# Surrogate-model predictions (not first-principles results)

InBiSe₃ (space group Cmce), Se self-interstitial (Seᵢ), growth conditions giving the lowest defect formation energy
functional: ML-r2SCAN+rVV10 with HSE06 band edges
remark: further charges may be stable
formation energy with Fermi level in mid gap: 1.06 eV

ordered In₁.₇₅Ga₀.₂₅O₃ (space group C2/c), I-for-O substitution (IO), growth conditions giving the lowest defect formation energy
functional: ML-r2SCAN with HSE06 band edges
remark: further charges may be stable
formation energy with Fermi level in mid gap: 1.41 eV

KGe2P3 (space group C2/c), Co on Ge's site
functional: an ML model of the study of a defect (r2SCAN, against HSE06's band edges)
remark: further charges may be stable
defect's formation energy in mid-gap, under the growth that favours it: 2.11 eV

Nb₂SiTe₄ (space group P2₁/c), Sb-for-Te substitution (SbTe), growth conditions giving the lowest defect formation energy
functional: ML-r2SCAN+rVV10 with HSE06 band edges
remark: further charges may be stable
formation energy with Fermi level in mid gap: 0.54 eV

ordered Mg₀.₅Zn₀.₅O (space group I4₁/amd), Na interstitial (Naᵢ)
functional: an ML model of the study of a defect (r2SCAN, against HSE06's band edges)
remark: further charges may be stable
defect's formation energy in mid-gap, under the growth that favours it: 4.43 eV

MgO (magnesium monoxide) (space group P6₃mc), Li-for-Mg substitution (LiMg), growth conditions giving the lowest defect formation energy
functional: ML-r2SCAN with HSE06 band edges
remark: further charges may be stable
formation energy with Fermi level in mid gap: 0.40 eV

BeY2S4 (space group Fd-3m), Y on Be's site, in the growth that favours it most
functional: ML-r2SCAN with HSE06 band edges
remark: further charges may be stable
formation energy with Fermi level in mid gap: -0.28 eV

Ga₄SnO₈ (space group C2/m), Si interstitial (Siᵢ)
functional: an ML model of the study of a defect (r2SCAN, against HSE06's band edges, with one trapped carrier's self-interaction removed)
remark: further charges may be stable
defect's formation energy in mid-gap, under the growth that favours it: 0.79 eV

NaMgRhH₆ (space group P-31c), Ir-for-Rh substitution (IrRh), growth conditions giving the lowest defect formation energy
functional: ML-r2SCAN+rVV10 with HSE06 band edges
remark: further charges may be stable
formation energy with Fermi level in mid gap: 0.79 eV

La₃ZnAlSe₇ (space group P6₃), Ni-for-La substitution (NiLa), growth conditions giving the lowest defect formation energy
functional: ML-r2SCAN with HSE06 band edges
remark: further charges may be stable
formation energy with Fermi level in mid gap: 1.40 eV

Cd₃SeS₂ (space group Fdd2), S-on-Cd antisite defect (SCd), growth conditions giving the lowest defect formation energy
functional: ML-r2SCAN+rVV10 with HSE06 band edges
remark: further charges may be stable
formation energy with Fermi level in mid gap: 2.19 eV

Sc2Ti2O7 (space group C2/m), Zn on Sc's site
functional: an ML model of the study of a defect (r2SCAN, against HSE06's band edges, with one trapped carrier's self-interaction removed)
remark: further charges may be stable
defect's formation energy in mid-gap, under the growth that favours it: 0.72 eV

SrBaSn (space group Pnma), Ba vacancy (VBa), growth conditions giving the lowest defect formation energy
functional: ML-r2SCAN with HSE06 band edges
remark: further charges may be stable
formation energy with Fermi level in mid gap: 1.41 eV

Rb₂Pb₂O₃ (space group I2₁3), F-for-O substitution (FO), growth conditions giving the lowest defect formation energy
functional: ML-r2SCAN with HSE06 band edges
remark: further charges may be stable
formation energy with Fermi level in mid gap: 1.01 eV

CaY6As4O20 (space group P-1), Pb on Y's site, in the growth that favours it most
functional: ML-r2SCAN with HSE06 band edges
remark: further charges may be stable
formation energy with Fermi level in mid gap: 0.45 eV

ordered K₁.₅Na₀.₅US₃ (space group C2/m), H interstitial (Hᵢ)
functional: an ML model of the study of a defect (r2SCAN, against HSE06's band edges)
remark: further charges may be stable
defect's formation energy in mid-gap, under the growth that favours it: 1.30 eV

CoAuSe₂ (space group P6₃/mmc), Se vacancy (VSe), growth conditions giving the lowest defect formation energy
functional: ML-r2SCAN with HSE06 band edges
remark: further charges may be stable
formation energy with Fermi level in mid gap: 2.21 eV

NbSe2Cl2 (space group P-1), interstitial Br, in the growth that favours it most
functional: ML-r2SCAN+rVV10 with HSE06 band edges
remark: further charges may be stable
formation energy with Fermi level in mid gap: 2.25 eV

TiCoRuAl (space group F-43m), C-for-Al substitution (CAl), growth conditions giving the lowest defect formation energy
functional: ML-r2SCAN with HSE06 band edges
remark: further charges may be stable
formation energy with Fermi level in mid gap: 4.66 eV

Y₂W₃O₁₂ (yttrium tungstate) (space group Pba2), Dy-for-Y substitution (DyY)
functional: an ML model of the study of a defect (r2SCAN, against HSE06's band edges)
remark: further charges may be stable
defect's formation energy in mid-gap, under the growth that favours it: 0.13 eV

Sr₂ZnBiP (space group P2₁/m), P-on-Bi antisite defect (PBi), growth conditions giving the lowest defect formation energy
functional: ML-r2SCAN+rVV10 with HSE06 band edges
remark: further charges may be stable
formation energy with Fermi level in mid gap: 0.39 eV

SrSe (space group Fm-3m), O on Se's site, in the growth that favours it most
functional: ML-r2SCAN+rVV10 with HSE06 band edges
remark: further charges may be stable
formation energy with Fermi level in mid gap: 1.27 eV

Ge4SiSe6 (space group Cc), B on Si's site
functional: an ML model of the study of a defect (r2SCAN+rVV10, against HSE06's band edges)
remark: further charges may be stable
defect's formation energy in mid-gap, under the growth that favours it: 0.16 eV

HoScTe3 (space group C2/m), Co on Sc's site, in the growth that favours it most
functional: ML-r2SCAN+rVV10 with HSE06 band edges
remark: further charges may be stable
formation energy with Fermi level in mid gap: 1.15 eV

Ti₂Ir₂BiAs (space group Pm), Si-for-As substitution (SiAs), growth conditions giving the lowest defect formation energy
functional: ML-r2SCAN with HSE06 band edges
remark: further charges may be stable
formation energy with Fermi level in mid gap: -0.17 eV

Be₂OSe (space group I-42d), Se self-interstitial (Seᵢ), growth conditions giving the lowest defect formation energy
functional: ML-r2SCAN with HSE06 band edges
remark: further charges may be stable
formation energy with Fermi level in mid gap: 5.96 eV

Na₂SnIr₂S₆ (space group C2/m), S vacancy (VS), growth conditions giving the lowest defect formation energy
functional: ML-r2SCAN+rVV10 with HSE06 band edges
remark: further charges may be stable
formation energy with Fermi level in mid gap: 1.88 eV

La₃Cu₃Bi₄ (space group I-43d), H interstitial (Hᵢ)
functional: an ML model of the study of a defect (r2SCAN+rVV10, against HSE06's band edges)
remark: further charges may be stable
defect's formation energy in mid-gap, under the growth that favours it: 1.35 eV

Se (space group P3121), P on Se's site, in the growth that favours it most
functional: ML-r2SCAN+rVV10 with HSE06 band edges
remark: further charges may be stable
formation energy with Fermi level in mid gap: 0.77 eV

Ba2Na2SrAl4C2F28 (space group P1), F on Na's site, in the growth that favours it most
functional: ML-r2SCAN with HSE06 band edges
remark: further charges may be stable
formation energy with Fermi level in mid gap: 0.27 eV

K₃AgO₂ (space group Ibam), K vacancy (VK), growth conditions giving the lowest defect formation energy
functional: ML-r2SCAN with HSE06 band edges
remark: further charges may be stable
formation energy with Fermi level in mid gap: 0.26 eV

Bi₂SiS₅ (space group Pna2₁), N-for-S substitution (NS), growth conditions giving the lowest defect formation energy
functional: ML-r2SCAN+rVV10 with HSE06 band edges
remark: further charges may be stable
formation energy with Fermi level in mid gap: 2.10 eV